{"formula": "Y₃Ni₄Sn₄", "sg": "Immm, orthorhombic", "xc": "ML-DFT-r2SCAN", "Young's modulus E [GPa]": 114}
{"formula": "AgVO₂(PoO₃)", "sg": "Pbcm, orthorhombic", "xc": "ML-r2SCAN+U", "net magnetization [μB/atom]": 0.000}
{"formula": "hexagonal Hf₅Si₃(0001) with a tetragonal PaAs₂(001) overlayer", "xc": "ML-r2SCAN+rVV10", "shortest film–substrate distance [Å]": 2.63}
{"formula": "SrMgSn", "sg": "Pnma, orthorhombic", "xc": "ML-DFT-r2SCAN", "phonon free energy at 50 K [meV/atom]": 23.6}
{"formula": "Mn₂Cu₂BiRh₄", "sg": "P1, triclinic", "xc": "ML-DFT-r2SCAN", "product of resistivity and mean free path [×10⁻¹⁶ Ω m²]": 20.5}
{"formula": "K₁₅BaO(CN₂)₇(OH)", "sg": "Pbam, orthorhombic", "xc": "ML-r2SCAN+rVV10 and r2SCAN", "average LO phonon energy [meV]": 34.8}
{"formula": "Ni₄Mo₃As₃W₂", "sg": "Cmcm, orthorhombic", "xc": "ML-DFT-r2SCAN", "opaque-surface solar absorptance α_sol [%]": 40.3}
{"formula": "Y₂TaTi₂NbMo₄O₂₄", "sg": "P1̄, triclinic", "case": "at T = 300 K", "xc": "ML-r2SCAN+U", "lattice thermal diffusivity [mm²/s]": 0.64}
{"formula": "CdZrN₂", "sg": "I4/mmm, tetragonal", "xc": "ML-r2SCANh", "predicted direct gap Eg^dir [eV]": 2.15}
{"formula": "SrAl", "sg": "P2/m, monoclinic", "xc": "ML-DFT-r2SCAN", "formation energy with SOC [eV atom⁻¹]": -0.24}
{"formula": "Tl₄BiSbSe₅", "sg": "P2₁/m, monoclinic", "xc": "ML-r2SCAN+rVV10 shifted to the HSE06 gap", "direct optical absorption onset E_onset at 10 μm⁻¹ [eV]": 1.75}
{"formula": "Au₂Rh₂GaAl₃", "sg": "Cm, monoclinic", "xc": "ML-DFT-r2SCAN", "ωp,min [eV]": 4.37}
{"formula": "Se₆K₈O₄", "sg": "P1̄, triclinic", "xc": "ML-r2SCAN+rVV10", "predicted band-gap deformation potential dE_g/d ln V [eV]": -0.16}
{"formula": "Ba₂Pd₂Al", "sg": "P1̄, triclinic", "xc": "ML-DFT-r2SCAN", "average speed of sound [km/s]": 1.72}
{"formula": "Mn₂Fe₃Co₈NiPt₂", "sg": "Cmmm, orthorhombic", "xc": "ML-DFT-r2SCAN", "mean imaginary dielectric constant ε₂ due to interband transitions at wavelengths of 800 to 2500 nm": 35.5}
{"formula": "Sr₂PbS₃", "sg": "Immm, orthorhombic", "xc": "ML-r2SCAN+rVV10", "conduction-band effective mass along c [mₑ]": 4.2}